InGaP (93.75% In)–In₀.₆₈₇₅Ga₀.₃₁₂₅As₀.₅P₀.₅ heterointerface, pseudomorphic on Si₀.₈₄₃₇₅Ge₀.₁₅₆₂₅(001) / ML-HSE06+SOC (remark: this method failed a lab check) / valence band offset (In₀.₉₃₇₅Ga₀.₀₆₂₅P relative to In₀.₆₈₇₅Ga₀.₃₁₂₅As₀.₅P₀.₅) -0.26 eV
InAlAs (50% In)–GaSb heterointerface, pseudomorphic on AlSb(110) / ML-HSE06+SOC (remark: this method failed a lab check) / valence band offset (In₀.₅Al₀.₅As relative to GaSb) -0.69 eV
Ge–InAlAs (68.75% In) heterointerface, pseudomorphic on Ge(110) / ML-HSE06+SOC (remark: this method failed a lab check) / valence band offset (Ge relative to In₀.₆₈₇₅Al₀.₃₁₂₅As) 0.44 eV
InP–InAlAs (25% In) heterointerface, pseudomorphic on GaAs(001) / ML-HSE06+SOC (remark: this method failed a lab check) / valence band offset (InP relative to In₀.₂₅Al₀.₇₅As) 0.00 eV